A fitted model's guesses for possibly hypothetical materials (not simulated directly).

amorphous Si0.55Sc0.2Sr0.19Ti0.06OxNy (N/(N+O) = 0.14)
functional: ML-DFT (r2SCAN)
remark: a learned potential made the glass
E_form: -2.91 eV per atom